Machine-learning estimates, not calculations

When C2/m Pt3Si(11-1) on Fm-3m ScSb(100) is calculated with estimated r2SCAN+rVV10, the work of separation is 2.4 J/m².

When the hexagonal NdGa2(10-12)/cubic SrHg(100) interface is calculated with estimated r2SCAN+rVV10, the work of separation is 1.7 J/m².

When the MAX-phase Ti2GaN(10-10)/stannite-type Cu2CdSnTe4(101) interface is calculated with estimated r2SCAN+rVV10 (remark: this method failed a lab check: work of separation), the work of separation is 1.5 J/m².

We ran estimated r2SCAN+rVV10 on the tetragonal LaOF(100)/cubic ZrO2(110) interface and found that its work of separation is 1.4 J/m².

We ran estimated r2SCAN+rVV10 on the face-centered cubic Pt(100)/hexagonal TaB2(0001) interface and found that its work of separation is 6.7 J/m².

We ran estimated r2SCAN+rVV10 on the orthorhombic InGaN2(100) [wurtzite (11-20)]/hexagonal InN(10-10) interface and found that its work of separation is 2 J/m².

When the cubic VH2(111)/hexagonal AlN(0001)B interface is calculated with estimated r2SCAN+rVV10 (remark: this method failed a lab check: work of separation), the work of separation is 3.1 J/m².

When the orthorhombic Pd3S(001)/orthorhombic ZrGe2(021) interface is calculated with estimated r2SCAN+rVV10, the work of separation is 2.5 J/m².

When the cubic CdS(100)/rhombohedral BaTiO3(11-20) interface is calculated with estimated r2SCAN+rVV10, the work of separation is 0.7 J/m².

We ran estimated r2SCAN+rVV10 on P63/mmc Na3As(0001) on P63mc CdS(0001)B and found that its work of separation is 1.2 J/m².

When the orthorhombic YF3(010)/cubic RbHgF3(110) interface is calculated with estimated r2SCAN+rVV10, the work of separation is 1 J/m².

When the Ni2Si(100)–RuAl(110) interface is calculated with estimated r2SCAN+rVV10 (remark: this method has passed no lab check, and failed one on pairs that react), the work of separation is 3.8 J/m².

We ran estimated r2SCAN+rVV10 on the cubic SrMg(111)/rhombohedral NiCl2(0001) interface (remark: this method failed a lab check: work of separation) and found that its work of separation is 0.5 J/m².

When the B2 NdZn(110)/cubic Cs2PbCl6(110) interface is calculated with estimated r2SCAN+rVV10 (remark: this method failed a lab check: work of separation), the work of separation is 1.9 J/m².

When the β-BaO2H2(001)/scheelite-type SrZnF4(112) interface is calculated with estimated r2SCAN+rVV10, the work of separation is 1 J/m².

We ran estimated r2SCAN+rVV10 on Im-3m Ta(110) on P63/mmc Be(0001) and found that its work of separation is 4.3 J/m².

When the LaScO3(100)–Ce(001) interface is calculated with estimated r2SCAN+rVV10 (remark: this method failed a lab check: a work of adhesion's change between two substrates), the work of separation is 1.7 J/m².

When P63/mcm Sc5Si3(0001) on P-3m1 ZrTe2(0001) is calculated with estimated r2SCAN+rVV10, the work of separation is 1.6 J/m².

We ran estimated r2SCAN+rVV10 on the cubic ZrRu(100)/cubic K2PtCl6(110) interface (remark: this method failed a lab check: work of separation) and found that its work of separation is 2.5 J/m².

When the B2 ThTe(110)/cubic LuS(100) interface is calculated with estimated r2SCAN+rVV10, the work of separation is 1.5 J/m².

When the B-terminated TaB2(0001)–Ce(001) interface is calculated with estimated r2SCAN+rVV10 (remark: this method has passed no lab check, and failed one on pairs that react), the work of separation is 4.3 J/m².

When the hexagonal Ru(10-10)/orthorhombic SiS2(010) interface is calculated with estimated r2SCAN+rVV10 (remark: this method failed a lab check: work of separation), the work of separation is 2 J/m².

When the trigonal Ta2C(01-11)/H-phase Ti2AlN(0001) interface is calculated with estimated r2SCAN+rVV10, the work of separation is 4.5 J/m².

We ran estimated r2SCAN+rVV10 on the hexagonal MnSb(10-11)/tetragonal K2MgH4(001) interface (remark: this method failed a lab check: work of separation) and found that its work of separation is 0.5 J/m².

When the BaO(110)–Cr(110) interface is calculated with estimated r2SCAN+rVV10 (remark: this method failed a lab check: a work of adhesion's change between two substrates), the work of separation is 1.6 J/m².

We ran estimated r2SCAN+rVV10 on the orthorhombic FeAl6(001)/cubic Nb3Pt(111) interface and found that its work of separation is 4.3 J/m².

When the orthorhombic Cu3Sn(100)/cubic HoTl(110) interface is calculated with estimated r2SCAN+rVV10, the work of separation is 2 J/m².

We ran estimated r2SCAN+rVV10 on the hexagonal NbN(10-10)/palmierite-type Ba3V2O8(0001) interface (remark: this method failed a lab check: work of separation) and found that its work of separation is 0.5 J/m².

We ran estimated r2SCAN+rVV10 on the cubic Laves phase MgCu2(110)/orthorhombic NiSi(001) interface and found that its work of separation is 3.2 J/m².

When the rhombohedral Ti8C5(01-15)/orthorhombic Li2PdO2(011) interface is calculated with estimated r2SCAN+rVV10 (remark: this method failed a lab check: work of separation), the work of separation is 2.8 J/m².

When the graphite-type C(0001)–Ti(0001) interface is calculated with estimated r2SCAN+rVV10 (remark: this method failed its lab check), the work of separation is 1.8 J/m².

We ran estimated r2SCAN+rVV10 on the trigonal Ti3O(10-10)/orthorhombic Si2N2O(110) interface (remark: this method failed a lab check: work of separation) and found that its work of separation is 3.3 J/m².